ZrSiTe contact to monolayer ZrSe2
functional: ML-r2SCAN+rVV10 with HSE06 band edges
remark: this method failed a lab check
ΦBn: 0.28 eV

melt-quenched amorphous Si0.58P0.37Al0.05O2.16
functional: ML-DFT (r2SCAN)
remark: a learned potential made the glass
static relative permittivity: 4.20

TiN(001) on AlF3(10−10) (rhombohedral trifluoride structure)
functional: ML-r2SCAN+rVV10
remark: this method failed a lab check
ideal work of separation: 0.50 J/m^2

Mg2GaNbN4 in Pmn21, neutral N vacancy, N-rich
functional: ML-DFT (r2SCAN)
E_f: 4.01 eV

melt-quenched amorphous silicon magnesium oxynitride (Si0.82Mg0.18O0.435N0.924)
functional: ML-r2SCAN with HSE06's shift
remark: a learned potential made the glass; this method failed a lab check
estimated optical band gap (Tauc): 4.88 eV

Pd6Au3Ga in P21/m
functional: ML-DFT (r2SCAN)
bare plasma frequency ωpl: 4.14 eV

tetragonal Mg2PdPt (110) surface in I4/mmm, No. 139
functional: ML-DFT (r2SCAN)
work function φ: 4.07 eV

monoclinic Ca2W3O8 (010) surface in Cm, No. 8
functional: ML-r2SCAN+rVV10
surface energy: 1.84 J/m^2

triclinic MnSb4O6Cl2 in P-1, No. 2
functional: ML-HSE06, on the structure from r2SCAN+U
high-frequency dielectric constant ε∞: 4.26

P6/mmm TaB2(0001) on C2/c CaAl4O7(100)
functional: ML-r2SCAN+rVV10
remark: this method failed a lab check
ideal work of separation: 1.25 J/m^2

Co3IrO6 in Ia-3, (111) surface
functional: ML-DFT (r2SCAN)
work function φ: 5.36 eV

tetragonal DyBi2O4I in P4/mmm, No. 123, C substituting for Bi
functional: ML-hybrid DFT (HSE06)
remark: further charges may be stable; 4f levels left out
(+/0) charge transition level above the VBM: 1.07 eV

Hf(0001) coating on scheelite-structured LiYF4(112)
functional: ML-r2SCAN+rVV10 with HSE06 band edges
ΦBn: 3.26 eV

orthorhombic Cu2ScTiS4 in Cmme, No. 67
functional: ML-DFT (r2SCAN)
formation energy from the elements: -1.23 eV atom⁻¹

InP covered by a-Zr0.9Hf0.1O2
functional: ML-r2SCAN with hybrid band edges
remark: a learned potential made the glass; this method failed a lab check
electron injection barrier: 2.11 eV

Ti3Ge(101) with a LaSb(100) overlayer, lattice match 2
functional: ML-r2SCAN+rVV10
remark: this method failed a lab check
ideal work of separation: 1.78 J/m^2